Note: every value here is a machine-learned estimate of the named method's result; none was calculated or measured. Some random noise has been added.

Using surrogate HSE06, we find that the pair binding strength (energy by which the neutral pair lies below its separate neutral constituents) for the nearest-neighbour configuration of the Ba-on-Si substitution and a single Re atom replacing Si in Si is 2.3 eV.
System: substitutional S on the Ge site with Bi at a site normally held by Ge as its nearest neighbour in SiGe; functional: surrogate HSE06; binding energy (energy released when two neutral defects form a neutral pair): 0.21 eV.
The surrogate HSE06 prediction for the association energy (energy released on pairing, with all species neutral) of an interstitial Al atom immediately neighbouring Cd occupying one Ge site in SiGe (F-43m) is 2.2 eV.
Surrogate HSE06 predicts the attachment energy (one extra neutral interstitial joining a neutral cluster, positive if bound) for a vacancy decorated with one Ga on adjacent substitutional sites in Ge with an extra Ni atom between lattice sites attached to be about 3.0 eV.
The binding energy obtained with surrogate HSE06 for an extra Mn atom between lattice sites and a single F atom replacing Ge on neighbouring sites in SiGe, ordered as zinc blende (the real alloy is random) (remark: all defects neutral) is 2.54 eV.
The short answer is that the surrogate HSE06 incremental binding energy (separate cluster and interstitial minus the combined complex, all neutral) for the defect in silicon made by adding the Pd interstitial to a vacancy whose nearest neighbours include two Al is 3.3 eV.
The surrogate HSE06 result for the pair binding strength (energy by which the neutral pair lies below its separate neutral constituents) of Cr at a site normally held by Ge directly beside an interstitial Zn atom in SiGe, ordered as zinc blende (the real alloy is random) is 1.9 eV.
Density functional theory with surrogate HSE06 puts the defect-defect binding energy for a defect pair in Ge with Se occupying one Ge site next to substitutional Cd on the Ge site (remark: all defects neutral) at about 2.2 eV.
The predicted pair binding energy (neutral charge states, negative if unbound) for the Li interstitial as a nearest neighbour of a substitutional Na atom in Si (Fd-3m), using surrogate HSE06, is 1.7 eV.
For a system consisting of a single O interstitial attached to the CV cluster in Ge, the surrogate HSE06 interstitial binding energy (relative to the existing neutral cluster and a distant neutral interstitial, positive if bound) is 1.8 eV.
With surrogate HSE06, the binding energy (neutral pair relative to its separate neutral parts, positive if bound) for Ca on the Si sublattice and the Na-on-Si substitution in adjacent positions in the Si (Fd-3m) lattice is 2.7 eV.
In the surrogate HSE06 description of a single S interstitial with one Pd atom in an interstitial position as its nearest neighbour in Ge, the binding energy (drop in energy from two distant neutral defects to one neutral pair) is 1.0 eV.
The entry for a defect pair in SiGe (F-43m) with W at a site normally held by Si next to Ag on the Si sublattice records the surrogate HSE06 binding energy (neutral pair relative to its separate neutral parts, positive if bound) as about 0.3 eV.
